# Machine-learning estimates (not calculations)

With ML-r2SCAN+U, we obtain for BeCu3NiO5 (Cm, No. 8) a shear modulus μ of 53 GPa.
Calculations on Hf3Sn (Pm-3n, No. 223) with ML-GGA-PBEsol yield a shear modulus μ of 46.9 GPa.
With ML-r2SCAN meta-GGA, we obtain for YGaS3 (Pnma, No. 62) a shear modulus μ of 28.4 GPa.
Calculations on BaSr3Ca2Mo2O12 (R3m) with ML-r2SCAN meta-GGA yield a shear modulus μ of 58 GPa.